## TiAl$_{3}$Ga$_{3}$Fe$_{6}$ (space group I4/mmm)
ML-DFT-r2SCAN results
elastic shear modulus: 77 GPa

## Ge$_{2}$SiS$_{6}$ (space group C2/m)
ML-r2SCAN and r2SCAN+rVV10 results
static dielectric constant κ: 9

## Sc$_{5}$RhGa$_{4}$ (space group P4/mmm)
ML-DFT-r2SCAN results
room-temperature resistivity: 32 μΩ cm

## BeMnSiO$_{4}$ (space group Cmcm)
ML-r2SCAN+U and HSE06 results
static dielectric constant κ: 9

## SrRh$_{4}$Sb$_{12}$ (space group P2/m)
ML-DFT-r2SCAN results
predicted bandgap: 0.0 eV

## C$_{8}$H$_{10}$Cl$_{2}$MnN$_{4}$O$_{2}$ (space group C2/c)
ML-DFT-r2SCAN results
bulk elastic modulus: 18 GPa

## Li$_{3}$Rh$_{2}$Ga (space group P$\bar{3}$m1)
ML-DFT-r2SCAN results
formation energy: -0.4 eV/atom

## amorphous Ge49Bi27Sn24 oxynitride with 50% N
ML-r2SCAN+rVV10 results
remark: a learned potential made the glass
elastic modulus: 82 GPa

## HfSiS/1L BiOBr
ML-r2SCAN+rVV10 with HSE06 band edges results
remark: this method failed a lab check
electron Schottky barrier: -0.1 eV

## CaMnHf(PO$_{4}$)$_{3}$ (space group Cc), at 300 kelvin
ML-r2SCAN+U results
lattice thermal conductivity κ$_{pure}$ of isotopically pure material: 1.2 W m-1 K-1

## Ti$_{2}$Ni$_{3}$CuAl$_{2}$ (space group P3m1)
ML-DFT-r2SCAN results
room-temperature resistivity: 39 μΩ cm

## La$_{3}$InO$_{6}$ (space group R3)
ML-DFT-r2SCAN results
hole mass: 4 mₑ